Machine-learning estimates for known or invented materials (not calculations).

ML-r2SCAN+rVV10 run on Pt3Sn (111)/MoN (0001) stack (remark: this method failed a lab check) finished: work of separation = 2.5 J/m²
ML-r2SCAN+rVV10 run on La2ScTe2S2 in I4/mmm, tetragonal finished: plasma frequency = 2.5 eV
ML-r2SCAN run on Rh3PdSr4 in Pm, monoclinic finished: bulk modulus = 54 GPa
ML-r2SCAN+rVV10 with HSE06 band edges run on Cr (110)/Li-terminated LiAlO2 (101) stack finished: electron barrier = 1.9 eV
ML-HSE06 run on LiScF4 in P21/c finished: predicted band gap = 8.9 eV
an ML model of the study of adsorption in HSE06+D4 (starting from r2SCAN's structures) run on MgP2As(130) slab in Cmcm, orthorhombic finished: adsorption energy of H by HSE06+D4 = -0.4 eV
ML-r2SCAN+rVV10 run on ZrIr3 (111) [Pm-3m]/Cu (100) [Fm-3m] interface, coincidence cell 3 (remark: this method failed a lab check) finished: work of separation = 4.0 J/m²
ML-r2SCAN run on Y2CrN4 in Pnma finished: mean electron mass = 1.5 m_e